Properties predicted by machine learning for possibly hypothetical materials (not simulated directly):

[ML-HSE06 on a learned potential's paths] PdNiGa2 [P2_1/c, no. 14], Pd vacancy hopping, path: the easiest: migration barrier = 1.84 eV
[ML-r2SCAN+U on a learned potential's paths] Ba3CdCo2O6 [Pnma, no. 62], Cd vacancy hopping, ion charge: 2, path: the easiest: migration barrier = 1.61 eV
[ML-r2SCAN on a learned potential's paths] OGa [I4_1/amd, no. 141], Ga vacancy hopping, path: the easiest: migration barrier = 1.03 eV
[ML-r2SCAN on a learned potential's paths] epsilon-Fe2N-type tungsten hemicarbide, W vacancy hopping, path: the easiest: migration barrier = 2.81 eV
[ML-r2SCAN on a learned potential's paths] diindium trisulfide (In2S3) [Pbcn, no. 60], In vacancy hopping, ion charge: 3, path: the easiest: migration barrier = 0.95 eV
[ML-HSE06 on a learned potential's paths] CsErSe2 [P63/mmc], Se migration by the vacancy mechanism, charge: -2, path: the easiest: migration barrier = 1.33 eV
[ML-r2SCAN+rVV10 on a learned potential's paths] strontium oxide chloride (Sr4OCl6) [P6_3mc, no. 186], Sr vacancy hopping, ion charge: 2, path: the easiest: migration barrier = 1.21 eV
[ML-HSE06 on a learned potential's paths] calcium difluoride (CaF2) [P4_2/mnm, no. 136], Ca vacancy hopping, ion charge: 2, path: the easiest: migration barrier = 1.16 eV